Machine-learning estimates, not calculations

Formula; System; Functional; E_B (neutral) [eV]
ferroelectric orthorhombic HfO2; complex of substitutional B on the Hf site and the N_O substitutional defect at nearest-neighbour separation; ML-predicted HSE06; 2.21